These calculated values have been blurred a little, so none is exact

approximate HSE06 predicts that Ga on Hf's site next to Si on Hf's site in HfZrO4 (Pc) (an ordered alloy) (remark: the host may rearrange around Ga_Hf–Si_Hf(+1)) has a (+/0) level relative to the valence band maximum of 0.77 eV.

approximate HSE06 predicts that a C–Si defect pair (C_{O}–Si_{Zr}) in monoclinic O2Zr (remark: the host may rearrange around C_O–Si_Zr(+6); C_O–Si_Zr(+6) may not be converged) has a (6+/4+) level relative to the valence band maximum of 2.45 eV.

approximate HSE06 predicts that an Al–Ti defect pair (Al_{Hf}–Ti_{Hf}) in monoclinic HfO2 has an acceptor ionization energy (0/−) of 0.8 eV.

approximate HSE06 gives a Ti–Zr defect pair (Ti_{Ga}–Zr_{Ga}) in β-Ga2O3 a (2+/+) level relative to the valence band maximum of 3.05 eV.

approximate HSE06 gives substitutional Hf on the Al site (Hf_{Al}) in alpha-Al2O3 (#167) a (+/0) level relative to the valence band maximum of 7.05 eV.

approximate HSE06 predicts that an As–F defect pair (As_{Si}–F_{C}) in 4H-CSi has a (2+/+) level relative to the valence band maximum of 2.18 eV.